Estimates from a network trained on simulations for materials that may not exist (not calculations).

We ran ML-r2SCAN+rVV10 on Ca4P2S in Fd-3m, cubic and found that its average electron effective mass is 0.56 m_0.
We ran ML-r2SCAN+rVV10 on C20H32CdN4O6S2 in P-1, triclinic and found that its average electron effective mass is 9.9 m_0.
We ran ML-DFT-r2SCAN on manganese gallium sulfide (MnGa2S4) in P63/mmc, hexagonal and found that its average electron effective mass is 0.32 m_0.
When Ca8Te14MoAu7O45 in P-1 is calculated with ML-DFT-r2SCAN, the average electron effective mass is 5.2 m_0.
We ran ML-r2SCAN+rVV10 on BrOF3 in P212121, orthorhombic and found that its average electron effective mass is 2.57 m_0.
When CsYW2O8 in P2/c is calculated with ML-DFT-r2SCAN, the average electron effective mass is 4.4 m_0.
When YCoB2O6 in P-31c, trigonal is calculated with ML-r2SCAN+U, the average electron effective mass is 4.9 m_0.
We ran ML-r2SCAN+rVV10 on MgBaGeTe4 in I-4, tetragonal and found that its average electron effective mass is 0.55 m_0.